# Output of a DFT surrogate for materials that may not exist

We ran ML-DFT (r2SCAN) on Ba3 Hf1 Mn1 O8 Y1 [P$\bar{1}$, no. 2] (temp. 300 K) and found that its κ$_{L}$ (isotopically pure) is 3 W m⁻¹ K⁻¹. We ran ML-DFT (r2SCAN) on Ba5NbN5 [Pbcm] and found that its mean κ$_{lat}$ at 300 K with no phonon–isotope scattering (r2SCAN phonon BTE) is 1.3 W m⁻¹ K⁻¹. We ran ML-DFT (r2SCAN) on P4 S11 Sr1 [P6$_{3}$22, no. 182] (temp. 300 K) and found that its κ$_{L}$ (isotopically pure) is 0.6 W m⁻¹ K⁻¹. We ran ML-DFT (r2SCAN) on In1 P5 Ru1 Si2 [P1, no. 1] (temperature: 300) and found that its mean κ$_{lat}$ at 300 K with no phonon–isotope scattering (r2SCAN phonon BTE) is 17 W m⁻¹ K⁻¹. We ran ML-DFT (r2SCAN) on SnTa2S6 [P222] (at 300 K) and found that its κ$_{L}$ (isotopically pure) is 3.0 W m⁻¹ K⁻¹. We ran ML-r²SCAN+U on Ba1 F6 Mn1 Zn1 [P312, no. 149] (temp. 300 K) and found that its κ$_{L}$ (isotopically pure) is 2.0 W m⁻¹ K⁻¹. When Ag1 Ca1 Rb1 S3 [C2/c, no. 15] (temperature: 300) is calculated with ML-DFT (r2SCAN), the mean κ$_{lat}$ at 300 K with no phonon–isotope scattering (r2SCAN phonon BTE) is 1.1 W m⁻¹ K⁻¹. When In1 Nb3 S9 [Cc, no. 9] (temperature: 300) is calculated with ML-DFT (r2SCAN), the mean κ$_{lat}$ at 300 K with no phonon–isotope scattering (r2SCAN phonon BTE) is 2.0 W m⁻¹ K⁻¹.